In place of calculations or measurements, all entries below give a machine-learned model's estimate of what the named method would yield. Some random noise has been added.

In the case of the La-S pair (La_Zr–S_i) in zircon (ZrSiO4), the binding energy (positive if they attract) (between neutral defects) from estimated HSE is 1.6 eV.
For the bulk-to-interface segregation energy of the Ru_i defect at the boundary between SiGe(100) and a film of Nb5Si3 (remark: an idealized interface), estimated r²SCAN yields about -2.9 eV.
The binding energy of the complex (neutral defects, positive = bound) for Sr on Ge's site next to interstitial Ru in diamond-cubic Ge (Fd-3m), according to estimated HSE, is 2.7 eV.
Question: For one nitrogen atom in an interstitial position at the plane of contact between Ni (fcc) and Si(100) (remark: an idealized interface), what is the energy of segregation (dopant at the optimal interface site minus dopant in the semiconductor) in estimated r²SCAN? Answer: -1.7 eV.
The estimated HSE result for the pairing energy for neutral pair from neutral constituents (energy released on pairing) of the complex formed by a La-on-Ge substitution and a P-on-Si substitution in zinc-blende Si<sub>0.5</sub>Ge<sub>0.5</sub> (ordered alloy phase) is 2.0 eV.
Note on the complex formed by a Si substitutional on Se and Ti at an interstitial site in ZnSe: E_bind (positive means attraction) for neutral pair from neutral constituents with estimated HSE is 4.0 eV.
Question: For the Hf5Ga3 (relaxed from COD 1523286)/Si(100) interface with a single silver interstitial (remark: an idealized interface), what is the segregation energy per dopant atom in estimated r²SCAN? Answer: -2.93 eV.
The estimated r²SCAN+rVV10 result for the work of separation of the interface between Mg(0001) and TiN(001) (rock salt structure) containing 0.89 ML of sulfur (remark: this method has passed no lab check, and failed one on pairs that react) is 0.84 J/m².
For an extra nickel atom between lattice sites at the buried interface of amorphous Ho2Si2O7-covered Si(100) (remark: an idealized interface; a learned potential made the glass), the segregation energy per atom (most stable interface position minus a position inside the semiconductor) at the estimated r²SCAN level of theory is about -0.8 eV.
In the estimated HSE description of a defect pair of an interstitial copper atom and a zinc-on-silicon substitution (Cu(i)–Zn(Si)) in zinc-blende Si0.5Ge0.5 (ordered alloy structure), the binding energy (positive = bound) for neutral defects is 1.56 eV.
With the estimated r²SCAN functional, the solute segregation energy (energy with the dopant at its preferred interface site less that with it in the semiconductor) for one chromium atom in an interstitial position located at the Si(111)/Li boundary (remark: an idealized interface) works out to -0.2 eV.
Applied to Ti$_\text{Ge}$-Ag$_\text{i}$ in α-Ge, estimated HSE gives the binding energy E$_{b}$ for neutral pair from neutral constituents (positive = bound) as 1.80 eV.
System: the antimony-vacancy pair (Sb_Ti–V_Ti) in rutile (O2Ti); functional: estimated HSE; binding energy E_b (neutral pair from neutral constituents, energy released on pairing): 3.4 eV.
Question: For MoSe2 monolayer with substitutional sodium on the Mo site sitting right next to one lithium atom in place of a host Mo atom (remark: all defects neutral), what is the pairwise binding energy in estimated HSE? Answer: 1.1 eV.
With exchange and correlation described by estimated r²SCAN, the segregation energy (dopant energy at the best interface site minus that inside the semiconductor) for substitutional indium on the Si site where WNi4 (relaxed from COD 1523560) meets Si(110) (remark: an idealized interface) is -1.2 eV.
For the Bi(0001)/W-terminated WC(0001) (tungsten carbide structure) interface after the addition of 5.1e14 atoms/cm² of carbon (remark: not checked against measurements), the relaxed work of adhesion expected from estimated r²SCAN is 1.1 J/m².
For the Co(0001)/CaF2(111) (fluorite structure) stack with hydrogen impurities at 5.2e14 cm⁻² between the layers (remark: not checked against measurements), we find the estimated r²SCAN impurity-modified work of separation to be 0.3 J/m².
Estimated association energy (positive = bound) for neutral defects for W on Si's site next to interstitial Mn in diamond cubic Si (Fd-3m) (estimated HSE): 2.09 eV.
